# Machine-learning estimates (not first-principles results)

amorphous 90.1TeO2–9.9Al2O3 (mol%) was studied in ML-r2SCAN (remark: a learned potential made the glass), where its estimated Eg including tail states equals 2.41 eV.
As17Ga11Sc72 amorphous alloy was studied in ML-HSE06 (remark: a learned potential made the glass), where its estimated bandgap energy with band tails omitted equals 2.89 eV.
Within ML-r²SCAN+D3, amorphous Ga7Si19Te74 (remark: a learned potential made the glass) is found to have an estimated bandgap energy with band tails omitted of 1.14 eV.
amorphous 79.5SiO2–13.6Y2O3–6.8SrO (mol%) was studied in ML-r2SCAN (remark: a learned potential made the glass), where its estimated Eg including tail states equals 4.68 eV.
amorphous 62.8Al2O3–14.2Y2O3–23SiO2 (mol%) was studied in ML-r2SCAN (remark: a learned potential made the glass), where its estimated Eg including tail states equals 4.33 eV.
amorphous Ti72Se28 oxide was studied in ML-r2SCAN (remark: a learned potential made the glass), where its estimated Eg including tail states equals 2.65 eV.
a-Si26S74 was studied in ML-HSE06 (remark: a learned potential made the glass), where its estimated bandgap energy with band tails omitted equals 3.79 eV.
a-Sb27Si10Ge5Te27Se31 was studied in ML-HSE06 (remark: a learned potential made the glass), where its estimated bandgap energy with band tails omitted equals 1.72 eV.
Within ML-HSE06, amorphous Ge26Sb19As8Se23Te24 (remark: a learned potential made the glass) is found to have an estimated bandgap energy with band tails omitted of 1.43 eV.
amorphous As28Sb6Se33S33 was studied in ML-r²SCAN+D3 (remark: a learned potential made the glass), where its estimated bandgap energy with band tails omitted equals 1.74 eV.
Within ML-r²SCAN+D3, a-Ge26Ga11Sb8Se55 (remark: a learned potential made the glass) is found to have an estimated bandgap energy with band tails omitted of 1.60 eV.
Within ML-HSE06, a-Si19Se11Sb9Te39S22 (remark: a learned potential made the glass) is found to have an estimated bandgap energy with band tails omitted of 1.94 eV.
Within ML-HSE06, amorphous LaSiAlOxNy (La:Si:Al = 64:26:10, O:N = 92:8) (remark: a learned potential made the glass) is found to have an estimated Eg including tail states of 4.64 eV.
a-Al0.57Si0.38Ti0.05O1.083N0.421 was studied in ML-HSE06 (remark: a learned potential made the glass), where its estimated Eg including tail states equals 3.58 eV.
amorphous Sb74Al15Ti11 oxide was studied in ML-r2SCAN (remark: a learned potential made the glass), where its estimated Eg including tail states equals 2.58 eV.
Within ML-r2SCAN, amorphous Si79La21 oxide (remark: a learned potential made the glass) is found to have an estimated Eg including tail states of 4.53 eV.
amorphous Sb57La35Mg8 oxide was studied in ML-HSE06 (remark: a learned potential made the glass), where its estimated Eg including tail states equals 4.16 eV.
amorphous As33Ga11Sb56 was studied in ML-HSE06 (remark: a learned potential made the glass), where its estimated bandgap energy with band tails omitted equals 1.36 eV.
Within ML-HSE06, a-Ge19Sb16Se48Te17 (remark: a learned potential made the glass) is found to have an estimated bandgap energy with band tails omitted of 1.88 eV.
a-As12Ga14Ge14Si42S18 was studied in ML-r²SCAN+D3 (remark: a learned potential made the glass), where its estimated bandgap energy with band tails omitted equals 1.62 eV.
amorphous Si52Al48 oxynitride with 29% N was studied in ML-HSE06 (remark: a learned potential made the glass), where its estimated Eg including tail states equals 4.51 eV.
a-Ge14Sb9S77 was studied in ML-HSE06 (remark: a learned potential made the glass), where its estimated bandgap energy with band tails omitted equals 2.75 eV.
a-La0.4Si0.3Mg0.25Ti0.05O1.07N0.32 was studied in ML-HSE06 (remark: a learned potential made the glass), where its estimated Eg including tail states equals 3.90 eV.
Within ML-r2SCAN, amorphous 63.1SiO2–29.9MgO–4.8La2O3–2.1Y2O3 (mol%) (remark: a learned potential made the glass) is found to have an estimated Eg including tail states of 4.40 eV.
Within ML-r2SCAN, amorphous 70.1SiO2–29.9Ta2O5 (mol%) (remark: a learned potential made the glass) is found to have an estimated Eg including tail states of 4.02 eV.
Within ML-HSE06, a-As29Si27S34Se10 (remark: a learned potential made the glass) is found to have an estimated bandgap energy with band tails omitted of 2.64 eV.
Within ML-HSE06, amorphous 96SiO2–4TiO2 (mol%) (remark: a learned potential made the glass) is found to have an estimated Eg including tail states of 5.76 eV.
Within ML-r²SCAN+D3, a-As55S45 (remark: a learned potential made the glass) is found to have an estimated bandgap energy with band tails omitted of 1.82 eV.
amorphous 33.3Al2O3–37.3MgO–29.3SiO2 (mol%) was studied in ML-r2SCAN (remark: a learned potential made the glass), where its estimated Eg including tail states equals 4.07 eV.
Within ML-r2SCAN, amorphous Si76Ta24 oxide (remark: a learned potential made the glass) is found to have an estimated Eg including tail states of 4.26 eV.
Within ML-r2SCAN, amorphous 55.2Al2O3–40SiO2–4.8La2O3 (mol%) (remark: a learned potential made the glass) is found to have an estimated Eg including tail states of 4.24 eV.
Within ML-HSE06, amorphous 37.9La2O3–38.6MgO–18.6SiO2–5Sc2O3 (mol%) (remark: a learned potential made the glass) is found to have an estimated Eg including tail states of 5.02 eV.